| Formula | Space group | System | Method | Migration energy [eV] |
|---|---|---|---|---|
| rhombohedral RbYO2 | R-3m | O hopping between interstitial positions, path: the easiest | ML-HSE06 on a learned potential's paths | 0.8 |
| monoclinic CaIr(PO4)2 | C2/m | Ca diffusion via vacancies, ion charge: 2, path: the easiest | ML-r2SCAN on a learned potential's paths | 1.4 |
| monoclinic Cu2MgSiSe2S2 | C2 | Cu hopping between interstitial positions, ion charge: 1, path: the easiest | ML-HSE06 on a learned potential's paths | 0.2 |
| monoclinic BiGaO3 | C2/c | O diffusion via vacancies, ion charge: -2, path: the easiest | ML-r2SCAN on a learned potential's paths | 0.5 |
| tetragonal V5O4 | I4/m | O diffusion via vacancies, path: the easiest | ML-r2SCAN on a learned potential's paths | 2.0 |
| orthorhombic MgTaNb2 | Cmme | Ta diffusion via vacancies, path: the easiest | ML-r2SCAN on a learned potential's paths | 1.1 |
| monoclinic Ca3La(CN2)2F5 | Cm | Ca hopping between interstitial positions, ion charge: 2, path: the easiest | ML-r2SCAN on a learned potential's paths | 0.9 |
| Ba3La(CN2)2F5 | P21/m | Ba migration by the interstitial mechanism, charge: 2, path: the easiest | ML-HSE06 on a learned potential's paths | 0.9 |